Read every value below as a machine-learned estimate of what the stated method would give, not as a calculation or measurement. Some random noise has been added.

In this work, the binding energy (positive if they attract) (between neutral defects) for the Na–F complex (Na$_{Zn}$–F$_{S}$) in zincblende ZnS at the estimated HSE level is 3.55 eV.
For reference, the estimated HSE binding energy for neutral pair from neutral constituents (energy cost of separating the pair) for the Ti_{i}–Bi_{O} complex in hexagonal lanthanum(III) oxide (P-3m1) is 3.84 eV.
Estimated HSE predicts the pairing energy (energy released on pairing) for neutral defects for the V_O–Co_i center in rhombohedral lanthanum aluminium oxide to be 2.2 eV.
Within estimated HSE, the binding energy (positive if they attract) (between neutral defects) for a vacancy of O next to Ti on Ge's site in rutile GeO2 (P42/mnm) comes to -0.1 eV.
Method: estimated HSE; property: binding energy E$_{b}$ (energy cost of separating the pair) for neutral pair from neutral constituents; structure: a S atom occupying an O lattice site adjacent to the vanadium interstitial in beta-gallium oxide (C2/m, no. 12); value: -0.53 eV.
Here the association energy (neutral defects, energy released on pairing) for Hf_B-Sn_B in boron nitride (F-43m, no. 216) is given by estimated HSE as 0.0 eV.
In the case of a vacancy of O next to vanadium on Ti's site in anatase TiO2 (I41/amd), the binding energy (positive if they attract) (between neutral defects) from estimated HSE is -0.2 eV.
For the Ba<sub>Ge</sub>–F<sub>i</sub> complex in α-quartz GeO<sub>2</sub> (P3<sub>1</sub>21), estimated HSE gives the binding energy of the complex for neutral defects (positive = bound) as 1.7 eV.
For the pair binding energy for neutral defects (positive = bound) for Co on Ga's site next to Ta on In's site in CuAu-I ordered InGaAs2 (P-4m2, an ordered alloy), the estimated HSE value is 0.5 eV.
Property: E_b (neutral pair from neutral constituents, positive if bound); system: the B-vacancy pair (BGa–VGa) in gallium(III) antimonide (GaSb); estimated HSE value: 0.2 eV.
As for Pd on N's site next to Sb on Si's site in Si2N2O (Cmc21), the Eb (neutral defects, > 0 is attractive) with estimated HSE comes out at about 4.9 eV.
